# Values estimated by a neural network for real and hypothetical materials

ML-r2SCAN+rVV10 predicts that the Pt_Si + Si_Pt antisite pair in Pt₃Si₄ in R3̄m (charge: 0) has a formation energy of a close antisite pair of 1.60 eV.

ML-DFT-r2SCAN gives the Zr_Ni + Ni_Zr antisite pair in ZrNiSi₂ in Pbam (charge: 0) a formation energy of a close antisite pair of 3.26 eV.

ML-DFT-r2SCAN gives the Be_Cu + Cu_Be antisite pair in Cu₂BeSiS₄ in I4̄2m (charge: 0) a formation energy of a close antisite pair of 0.13 eV.

ML-DFT-r2SCAN predicts that the Zn_Ir + Ir_Zn antisite pair in Ba₄Sr₂Zn₂₁Ir₃ in P4/m (charge: 0) has a formation energy of a close antisite pair of 0.64 eV.

ML-DFT-r2SCAN predicts that the Sr_Ta + Ta_Sr antisite pair in Sr₂Ta₅O₉ in P4/mmm (charge: 0) has a formation energy of a close antisite pair of 6.44 eV.

ML-DFT-r2SCAN predicts that the Ta_Y + Y_Ta antisite pair in YTaIn₈C₃ in Pnma (charge: 0) has a formation energy of a close antisite pair of 1.85 eV.

ML-DFT-r2SCAN gives the Cu_Au + Au_Cu antisite pair in Au₄Cu in P2₁3 (charge: 0) a formation energy of a close antisite pair of 0.13 eV.

ML-r2SCAN+rVV10 predicts that Rh and Se on each other's sites in Y2RhSe in R-3m (charge: 0) has a formation energy of a close antisite pair of 1.22 eV.

ML-DFT-r2SCAN gives the Nb_Co + Co_Nb antisite pair in Nb₂Co₃Ir₃ in P6̄m2 (charge: 0) a formation energy of a close antisite pair of 1.07 eV.

ML-r2SCAN+rVV10 gives the Mg_Sr + Sr_Mg antisite pair in SrMgSbCl in P6₃mc (charge: 0) a formation energy of a close antisite pair of 1.86 eV.

ML-DFT-r2SCAN gives the Sc_Hf + Hf_Sc antisite pair in ScHf₄Se₈ in R3̄m (charge: 0) a formation energy of a close antisite pair of -0.10 eV.

ML-DFT-r2SCAN gives Pr and Y on each other's sites in LiPrYZn in P4mm (charge: 0) a formation energy of a close antisite pair of -0.02 eV.